ML-r2SCAN+rVV10 gives NdZrBiS₅ (space group Cm, no. 8) (remark: 4f levels left out) an estimated least direct gap with spin-orbit coupling of 1.4 eV.
ML-r2SCAN+rVV10 gives Rb₂HfCl₆ (space group R-3, no. 148) an estimated least direct gap with spin-orbit coupling of 4.5 eV.
ML-hybrid DFT (HSE06) predicts that ordered Rb₃Tl₂Br₁.₂₅Cl₃.₇₅ (space group C2/c, no. 15) has an estimated least direct gap with spin-orbit coupling of 4.1 eV.
ML-hybrid DFT (HSE06) predicts that C₁₈H₄₈Si₄Sn (space group R3, no. 146) has an estimated least direct gap with spin-orbit coupling of 5.5 eV.